Approximate values from a learned model for real and hypothetical materials (not first-principles results).

Calculations on Cu₂PS₄ [No. 82] with ML-r2SCAN+rVV10 yield an estimated Eg of 0.0 eV.
Calculations on (In₂O₃)₀.₂₆₆(SiO₂)₀.₄₉(Ga₂O₃)₀.₁₃₃(ZnO)₀.₁₁₂ glass with ML-r2SCAN+rVV10 (remark: a learned potential made the glass) yield an E-modulus of 90 GPa.
With ML-RPBE, we obtain for the (110) surface of V5Zn4 [I4/mmm] a carbon adsorption energy calculated with the RPBE functional of 0.9 eV.
With ML-r²SCAN, we obtain for the neutral O vacancy in calcium chromium tungsten oxide Ca₂CrWO₆ [No. 14] (O-rich) a formation energy E_f of 5.7 eV.
Calculations on (In₂O₃)₀.₆₅₃(ZnO)₀.₂₃₁(WO₃)₀.₁₁₆ glass with ML-r2SCAN+rVV10 (remark: a learned potential made the glass) yield an E-modulus of 102 GPa.
Calculations on CsGeF₃ [No. 160] with ML-r²SCAN yield an estimated Eg of 4.2 eV.
Calculations on trigonal GeO₂(10-10) on rhombohedral MgPdF₆(01-12) with ML-r2SCAN+rVV10 (remark: this method failed a lab check) yield a work per unit area to separate the interface into two free surfaces of 1.5 J m⁻².
Calculations on LaFe3B4O12 [R32] with ML-r2SCAN+U and HSE06 yield an optical dielectric constant of 3.9.
Calculations on Fe₇(HNO₄)₄(NO₄)₂ [No. 2] with ML-r2SCAN+U yield a bulk modulus of 56 GPa.
With ML-r2SCAN, quasi-harmonic to first order, we obtain for Hf₁₀SnMoIr₆Pd₂ [No. 156] a r²SCAN orientation-averaged coefficient of linear thermal expansion at 300 K of 8 ×10⁻⁶ K⁻¹.
Calculations on RbNbMo₂Cl₂O₈ [No. 62] with ML-r²SCAN yield a bulk modulus of 28 GPa.
Calculations on the hexagonal La(0001)/tetragonal BaWO₄(001) contact with ML-r2SCAN+rVV10 with HSE06 band edges (remark: this method failed a lab check) yield a φBn of 0.9 eV.
Calculations on Si₁₅As₁₈Sb₂₀Te₈S₃₉ glass with ML-r2SCAN+D3 (remark: a learned potential made the glass) yield an E_form of -0.3 eV/atom.
With ML-r²SCAN, we obtain for (La₂O₃)₀.₄₄₉(SiO₂)₀.₅₅₁ glass (remark: a learned potential made the glass) an E_form of -3.5 eV/atom.
With ML-r2SCAN, quasi-harmonic to first order, we obtain for B2O3 [C2/m] a r²SCAN orientation-averaged coefficient of linear thermal expansion at 300 K of 8 ×10⁻⁶ K⁻¹.
With ML-r²SCAN, we obtain for the (011) face of Ag₂YAlZr₂Se₈ [No. 17] a VBM depth below vacuum of 5.7 eV.
Calculations on Si₀.₅₂Mg₀.₄₁Y₀.₀₇O₀.₉₄₇N₀.₄₀₆ glass with ML-r²SCAN (remark: a learned potential made the glass) yield a DC dielectric constant of 9.
Calculations on a stack with a mixed oxide of scandium (75%) and yttrium (25%) between amorphous SiO₂ and amorphous HfO₂ with ML-r²SCAN (remark: a learned potential made the glass; this method failed a lab check; the HfO2 is largely crystalline) yield a shift in threshold voltage of -0.19 V.
With ML-r2SCAN+rVV10, we obtain for the (01-11) face of calcium magnesium sulfide Ca₂MgS₃ [No. 164] a VBM depth below vacuum of 5.1 eV.
With ML-HSE06, we obtain for the sodium niobium oxide Na₂Nb₄O₁₁ [No. 167] an estimated Eg of 4.3 eV.
Calculations on the lanthanum aluminum nitride La₆Al₂N [No. 225] with ML-r²SCAN yield a formation enthalpy of -0.6 eV/atom.
Calculations on (TeO₂)₀.₅₇(GeO₂)₀.₂₅(SiO₂)₀.₁₈ glass with ML-r²SCAN (remark: a learned potential made the glass) yield a DC dielectric constant of 13.
With ML-r²SCAN, we obtain for Ta₂Be₃Nb₂Os₆ intermetallic [No. 191] an electrical resistivity at 300 K of 44 uOhm cm.
Calculations on NbMo₃(AsO₄)₆ [No. 1] with ML-HSE06 yield an estimated Eg of 1.5 eV.